Surrogate-model predictions

Pm-3m MgAu(110) on Immm Nb3B4(101) by surrogate r2SCAN+rVV10 -> work of separation 2.79 J/m²